Machine-learning estimates, not calculations

silicon, Cu atom at an interstitial site next to interstitial Ni by ML-predicted HSE06 → binding energy (Fermi level at the conduction band's bottom) 0.18 eV